Estimates for ideal, clean interfaces

[surrogate r2SCAN+rVV10] cubic ZrB12(110) grown on cubic LiZn(110): work of separation = 2.95 J/m²
[surrogate r2SCAN+rVV10] Im-3m W(111) on P-31c Ti3O(0001): work of separation = 5.18 J/m²